Task: estimate the ML-r²SCAN result for a dilute Cu solute in In [I4/mmm].
Answer: solution energy referenced to the solute's elemental chemical potential 0.8 eV

Task: estimate the ML-RPBE result for the (110) surface of ScMn7O12 [Im-3].
Answer: RPBE adsorption energy of CO -0.4 eV

Q: What does ML-r²SCAN give for trigonal Zr2Ni3CuIr2 [P3m1]?
A: The bulk modulus B is 208 GPa.

Q: What does ML-r²SCAN give for a dilute Ca solute in Pt [P63/mmc]?
A: The solution energy referenced to the solute's elemental chemical potential is -2.2 eV.

Q: What does ML-r²SCAN give for the (111) triclinic Ba2BIrO6 surface [P-1]?
A: The surface energy σ is 0.6 J/m^2.

Task: estimate the ML-HSE result for interstitial H in V2O3(SeO4)2 [C2/c] (remark: further charges may be stable).
Answer: (0/+1) level relative to the valence band maximum 2.2 eV

Q: What does ML-r²SCAN give for crystalline TaWN2 on amorphous Al2O3 (remark: a learned potential made the glass)?
A: The unrelaxed work of adhesion is 1.2 J/m^2.

Task: estimate the ML-r²SCAN+U+rVV10 result for trigonal MnOsI6 [P-31m].
Answer: estimated energy band gap 0.1 eV

Q: What does ML-r²SCAN give for amorphous niobium bismuth silicon oxide (Bi/(Nb+Bi+Si) = 0.32, Si/(Nb+Bi+Si) = 0.08) (remark: a learned potential made the glass)?
A: The total dielectric constant (electronic + ionic) is 24.

Task: estimate the ML-r²SCAN+rVV10 result for the (210) monoclinic ordered AgInTe0.5Se1.5 surface [C2].
Answer: surface energy σ 0.5 J/m^2

Q: What does ML-r²SCAN with hybrid band edges give for amorphous Ta0.8Zr0.2O2.4 on InGaAs2 (remark: a learned potential made the glass; this method failed a lab check)?
A: The conduction band offset (CBO, the insulator relative to the semiconductor) is 2.1 eV.

Q: What does ML-r²SCAN+rVV10 give for monoclinic Li14H12PtF2O6 [P21/c]?
A: The estimated energy band gap is 3.0 eV.

Task: estimate the ML-r²SCAN+rVV10 with HSE06 band edges result for monolayer SnO/RuO2(110) (remark: this method failed a lab check).
Answer: Φ_Bn 2.3 eV

Q: What does ML-r²SCAN with HSE06's shift give for amorphous BiGaON (43.6 at.% Bi, 1.3 at.% Ga, 30.3 at.% O and 24.8 at.% N) (remark: a learned potential made the glass; this method failed a lab check)?
A: The estimated optical band gap (Tauc) is 2.0 eV.

Q: What does ML-BEEF-vdW, on RPBE's structures give for the (010) surface of TaNiBW [Cmcm]?
A: The H adsorption energy (BEEF-vdW) is -0.8 eV.

Q: What does ML-r²SCAN give for amorphous SiMgON (34.9 at.% Si, 6.2 at.% Mg, 24.7 at.% O and 34.2 at.% N) (remark: a learned potential made the glass)?
A: The total dielectric constant (electronic + ionic) is 8.